Learned estimates of DFT results for materials that may not exist (not first-principles results)

[ML-DFT-r2SCAN] Au3Cu deposited on GaN(0001): interfacial energy = 1.2 J/m2
[ML-DFT-r2SCAN] AgZn deposited on Si(100): interfacial energy = 1.0 J/m2
[ML-DFT-r2SCAN] PdTe on InGaAs2(001): interfacial energy = 0.6 J/m2
[ML-DFT-r2SCAN] HfRh deposited on InGaP2(001): interfacial energy = 0.1 J/m2